ML-r²SCAN+rVV10 with HSE06 band edges predicts that TeO3 (01-12) [R-3c]/Ag4SiO4 (101) [P42/n] has a valence band discontinuity ΔEv (positive if higher in TeO3) of -2.21 eV. ML-r²SCAN+rVV10 with HSE06 band edges predicts that LaYO3 (100) [Pnma]/BaO (100) [Fm-3m] has a valence band discontinuity ΔEv (positive if higher in LaYO3) of -1.11 eV. ML-r²SCAN+rVV10 with HSE06 band edges predicts that La3TaO7 (110) [Cmcm]/GaP (110) [F-43m] has a valence band discontinuity ΔEv (positive if higher in La3TaO7) of -1.83 eV. ML-r²SCAN+rVV10 with HSE06 band edges gives SrSnO3 (010) [Pnma]/PbSe (110) [Fm-3m] a valence band discontinuity ΔEv (positive if higher in SrSnO3) of -2.83 eV.